Machine-learning estimates, not calculations

| Crystal | Space group | Case | Theory | Result |
|---|---|---|---|---|
| ferroelectric orthorhombic HfO$_2$ | - | $\mathrm{K_{Hf}}$-$\mathrm{P_{O}}$ complex | surrogate DFT-HSE06 | binding energy for neutral defects (positive if bound) 5.92 eV |
| c-BN | - | $\mathrm{Ga_{B}}$-$\mathrm{v_{N}}$ complex | ML-estimated DFT-HSE06 | binding energy for $\mathrm{Ga_{B}}^{×}$ + $\mathrm{v_{N}}^{×}$ → ($\mathrm{Ga_{B}}$–$\mathrm{v_{N}}$)$^{×}$ (positive if bound) 3.13 eV |
| GaN | - | $\mathrm{Cu_{Ga}}$-$\mathrm{O_{N}}$ complex | estimated DFT-HSE06 | binding energy for $\mathrm{Cu_{Ga}}$′ + $\mathrm{O_{N}}^{•}$ → ($\mathrm{Cu_{Ga}}$–$\mathrm{O_{N}}$)$^{×}$ (positive if bound) 1.02 eV |
| monoclinic ZrO$_2$ | - | $\mathrm{Zn_{Zr}}$-$\mathrm{Mn_{i}}$ complex | ML-DFT-HSE06 | binding energy for $\mathrm{Zn_{Zr}}$′ + $\mathrm{Mn_{i}}^{••••}$ → ($\mathrm{Zn_{Zr}}$–$\mathrm{Mn_{i}}$)$^{•••}$ (positive if bound) 2.08 eV |
| 4H-SiC | P6$_3$mc, #186 | $\mathrm{Na_{Si}}$-$\mathrm{Si_{C}}$ complex | ML-estimated DFT-HSE06 | binding energy for $\mathrm{Na_{Si}}^{•}$ + $\mathrm{Si_{C}}^{•}$ + h⁺ → ($\mathrm{Na_{Si}}$–$\mathrm{Si_{C}}$)$^{•••}$ (positive if bound) 3.35 eV |
| Si | - | $\mathrm{Cu_{i}}$-$\mathrm{O_{i}}$ complex | ML-estimated DFT-HSE06 | binding energy for $\mathrm{Cu_{i}}^{•}$ + $\mathrm{O_{i}}^{×}$ → ($\mathrm{Cu_{i}}$–$\mathrm{O_{i}}$)$^{•}$ (positive if bound) 0.28 eV |